Surrogate-model predictions

Formula, Case, Functional, Remark, Ε(+1/0) referenced to the valence band edge [eV]
rock-salt MgO, single Cl interstitial paired with a single F interstitial at nearest-neighbour distance, ML-estimated HSE06, shallow levels aren't counted, 1.03